Properties predicted by machine learning (not calculations).

formula  space group  theory  sunlight absorbed by an opaque piece [%]
TaNi₂Te₂Se  P2₁/m  ML-r²SCAN+rVV10  59.1
Y₃Rh₂Pd  P4/mmm  ML-r2SCAN  39.5
LaHf2C3  P-3m1  ML-r2SCAN  51.1
W₄Mo₄Zr  Fmmm  ML-r2SCAN  35.5
Ni₂Zn₂In  Imma  ML-r2SCAN  39.6
Ni₆IrZn₂  C2/m  ML-r2SCAN  30.8
La12Al2Si12C12N9  P2/m  ML-r2SCAN  64.2
ZnAu4Bi  F-43m  ML-r2SCAN  38.2
HfPt₆Al  P4/mmm  ML-r2SCAN  43.6
FePt₂Au₂  I4/mmm  ML-r2SCAN  30.5
La₂Au₄As₅  I4/mmm  ML-r2SCAN  44.6
ZrFeCoGa₂  C2/m  ML-r2SCAN  44.1
Sr₃Sc₃As₂P₄Pt₆  P-3m1  ML-r2SCAN  53.2
Ca₂LaZn₃Al₄  P-4m2  ML-r2SCAN  39.4
AgPtCu₂  P4/mmm  ML-r2SCAN  32.0
Y2Cr4AgSb3  P-4m2  ML-r2SCAN  53.9
MgVB₁₄  Imma  ML-r2SCAN  62.7
TaW8  I4/mmm  ML-r2SCAN  38.2
MgBBi2  P4/mmm  ML-r²SCAN+rVV10  31.9
YAu2In  Pmma  ML-r2SCAN  34.4
Hf₃Sc₄TiN₃  Pmc2₁  ML-r2SCAN  50.0
ZrFeGa4  Cmcm  ML-r2SCAN  40.2
SeCaY₂Ru  P4/mmm  ML-r2SCAN  52.1
Y₃AuN  Cmcm  ML-r2SCAN  51.8
Y₂Ag₆Sn  C2/m  ML-r2SCAN  38.6
TiSnSi  P4/nmm  ML-r2SCAN  43.1
Pd₈As₂O  C2/m  ML-r2SCAN  42.2
Cu6TaZn12  R-3  ML-r2SCAN  31.1
BaSrIn₈Rh₄  P321  ML-r2SCAN  40.7
Ca₆Sn₂OAu  Fm-3m  ML-r2SCAN  60.6
ScMn2IrB  P4/mmm  ML-r2SCAN  48.9
La₂Ir₄AsP₃  P-4m2  ML-r2SCAN  51.4